Estimated by a model fitted to DFT

estimated HSE06 hybrid DFT predicts that Cl at an interstitial site complexed with a Zn dopant on a C site in 4H-silicon carbide has an E_bind (positive means attraction) for (Zn_C-Cl_i)²⁺ from Zn_C⁺ + Cl_i⁺ of 0.79 eV.

estimated HSE06 hybrid DFT predicts that a W dopant on a Hf site complexed with O on the Hf site in m-hafnium oxide has an E_bind (positive means attraction) for (O_Hf-W_Hf)²⁺ from O_Hf⁰ + W_Hf²⁺ of 0.59 eV.